Estimated by a model fitted to DFT

ML-predicted HSE06 run on CuAu-type In0.5Ga0.5As, (Sn_Ga + Ag_Ga) complex, an ordered alloy finished: binding energy (positive if bound) for Ag_Ga^{2-} + Sn_Ga^{+} ⇌ (Ag_Ga-Sn_Ga)^{-} = 0.46 eV
surrogate HSE06 run on zinc-blende BN, (Mg_B + C_N) complex finished: binding energy (positive if bound) for neutral pair from neutral constituents = 1.14 eV
ML-estimated HSE06 run on hexagonal La2O3 (P-3m1), (Zr_La + Sn_La) complex finished: binding energy (positive if bound) for Sn_La^{-} + Zr_La^{-} ⇌ (Sn_La-Zr_La)^{2-} = 0.49 eV
ML-estimated HSE06 run on bixbyite In2O3 (Ia-3), Ge on In's site next to S on O's site finished: binding energy (positive if bound) for Fermi energy at the conduction band edge = 0.36 eV
ML-estimated HSE06 run on cubic diamond (C), (Fe_i + N_C) complex (remark: shallow levels aren't counted) finished: (0/-) level relative to the valence band maximum = 4.72 eV
ML-HSE06 run on 2H-WSe2, (Ti_W + P_Se) complex finished: binding energy (positive if bound) for Fermi energy at mid-gap = -0.56 eV
estimated HSE06 run on theta-Al2O3 (C2/m), (Co_i + Be_Al) complex finished: binding energy (positive if bound) for Be_Al^{-} + Co_i^{+} ⇌ (Be_Al-Co_i)^{0} = 1.13 eV
estimated r2SCAN run on rutile TiO2, vacancy-assisted diffusion of substitutional Cl on O sites, singly positive finished: migration barrier = 2.5 eV
ML-estimated HSE06 run on GaP, (Te_P + Lu_Ga) complex finished: binding energy (positive if bound) for Fermi energy at mid-gap = -0.01 eV
estimated HSE06 run on AlAs, (Ni_i + Se_As) complex finished: binding energy (positive if bound) for Fermi energy at mid-gap = 0.07 eV
estimated HSE06 run on ferroelectric orthorhombic HfO2, (K_i + Fe_Hf) complex finished: binding energy (positive if bound) for Fermi energy at the conduction band edge = 0.23 eV
ML-HSE06 run on diamond cubic Si (Fd-3m), Pd on Si's site next to Sn on Si's site (remark: shallow levels aren't counted) finished: (0/-) level relative to the valence band maximum = 0.97 eV
estimated HSE06 run on Si2N2O (Cmc2_1), (Va_N + N_O) complex (remark: shallow levels aren't counted) finished: (2+/+) level relative to the valence band maximum = 1 eV
estimated HSE06 run on 4H-SiC (P6_3mc), (N_C + Bi_C) complex finished: binding energy (positive if bound) for Fermi energy at the conduction band edge = 0.81 eV
ML-HSE06 run on fluorite CaF2, (F_i + Ge_Ca) complex finished: binding energy (positive if bound) for neutral pair from neutral constituents = 3.41 eV
estimated HSE06 run on zinc-blende ZnS (F-43m), K on Zn's site next to N on S's site (remark: shallow levels aren't counted) finished: (2+/+) level relative to the valence band maximum = 0.02 eV
ML-predicted HSE06 run on monoclinic ZrO2, (Na_Zr + C_Zr) complex finished: binding energy (positive if bound) for Fermi energy at mid-gap = 1.08 eV
ML-HSE06 run on ZnO, Ru diffusing interstitially, singly positive finished: migration barrier = 0.9 eV
surrogate HSE06 run on zinc-blende GaAs (F-43m), Ti on Ga's site next to Zr on Ga's site finished: binding energy (positive if bound) for Ti_Ga^{+} + Zr_Ga^{+} ⇌ (Ti_Ga-Zr_Ga)^{2+} = -0.23 eV
surrogate HSE06 run on alpha-quartz SiO2 (P3221), Al on Si's site next to Te on O's site (remark: shallow levels aren't counted) finished: (3+/+) level relative to the valence band maximum = 1.04 eV
surrogate HSE06 run on ceria (CeO2), (F_O + Be_Ce) complex finished: binding energy (positive if bound) for Be_Ce^{3-} + F_O^{+} ⇌ (Be_Ce-F_O)^{2-} = 0.8 eV
ML-r2SCAN run on TaC (Fm-3m), Mn migration by the vacancy mechanism, rock-salt, on C's site, paired with a vacancy of C finished: migration barrier = 4.13 eV
estimated HSE06 run on β-Si3N4 (P6_3/m), (Y_Si + Si_N) complex (remark: shallow levels aren't counted) finished: (+/0) level relative to the valence band maximum = 2.16 eV
ML-estimated HSE06 run on C-type Y2O3, (Ge_Y + Cl_O) complex finished: binding energy (positive if bound) for neutral pair from neutral constituents = 3.25 eV
estimated HSE06 run on diamond-cubic Ge (Fd-3m), As on Ge's site next to Te on Ge's site (remark: shallow levels aren't counted) finished: (2+/+) level relative to the valence band maximum = 0.21 eV
estimated HSE06 run on antiferrodistortive SrTiO3, (Va_Sr + Hf_Ti) complex finished: binding energy (positive if bound) for Hf_Ti^{0} + Va_Sr^{0} ⇌ (Hf_Ti-Va_Sr)^{0} = -0.04 eV
surrogate HSE06 run on MgO, Co diffusing interstitially, doubly positive finished: migration barrier = 0.58 eV
ML-estimated HSE06 run on β-Ga2O3 (C2/m), (Sn_Ga + Nb_Ga) complex finished: binding energy (positive if bound) for Fermi energy at the conduction band edge = 0.02 eV
ML-predicted HSE06 run on zircon-type ZrSiO4, (Sn_Zr + Ga_Zr) complex finished: binding energy (positive if bound) for Ga_Zr^{-} + Sn_Zr^{0} ⇌ (Ga_Zr-Sn_Zr)^{-} = 0.07 eV
ML-r2SCAN run on Ru (P63/mmc), Cu migration by the vacancy mechanism, hcp, on Ru's site, paired with a vacancy of Ru finished: migration barrier = 2.08 eV
surrogate HSE06 run on wurtzite AlN (P63mc), In on Al's site next to S on N's site (remark: shallow levels aren't counted) finished: (+/0) level's depth below the conduction band minimum = 0.58 eV
ML-predicted HSE06 run on 2H-MoS2 (P63/mmc), Zn on Mo's site next to interstitial Cu finished: binding energy (positive if bound) for Fermi energy at the conduction band edge = 1.4 eV